Output of a DFT surrogate for materials that may not exist:

Calculations on a neutral vacant oxygen site in O<sub>10</sub>Ru<sub>4</sub>Tl [C2/m] (O-rich limit) with ML-r2SCAN+U yield a defect formation energy of 2.23 eV. With ML-r2SCAN+rVV10, we obtain for the corundum-type Al<sub>2</sub>O<sub>3</sub>(01−12)–TiN(001) interface (remark: this method failed a lab check) a work of separation of 1.07 J/m².